Formula	Space group	Functional	Remark	Predicted band gap [eV]
monoclinic Rb6TlAs2Se6S2	C2/m	ML-HSE06	-	1.24
orthorhombic RbHfAsSe	Pmmn	ML-HSE06	-	0.37
C10H9ClN2O4	P21	ML-HSE06	-	3.39
monoclinic NbGe3N3O4	C2	ML-DD-r2SCANH with spin-orbit coupling	-	4.91
monoclinic Y2Hf3ZrSc6Ir12	Cm	ML-HSE06	-	0.00
cubic MgAgSb (magnesium silver antimonide)	P-43m	ML-HSE06+D3	-	0.04
monoclinic Ca4Y2MnZnSb6	P21/c	ML-HSE06	-	0.67
MgTc3O7	C2221	ML-HSE06	-	2.03
monoclinic AgCuHgSiS4	Pc	ML-HSE06	-	1.69
orthorhombic Ba5Ga6As12O38	Cmc21	ML-HSE06	-	4.90
orthorhombic Rb3GeAlCl8	Pmn21	ML-HSE06	-	4.97
BaCaAl4O8	P2	ML-HSE06	-	6.11
monoclinic Mg2HgCaS4	Pc	ML-HSE06	-	3.21
tetragonal ZnAs (zinc monoarsenide)	P43212	ML-GW (G₀W₀@HSE06)	-	1.29
orthorhombic Nd2Zr3O8Cl2	Pbcn	ML-HSE06	4f levels left out	5.85
rhombohedral Au13O14	R-3	ML-HSE06	-	0.00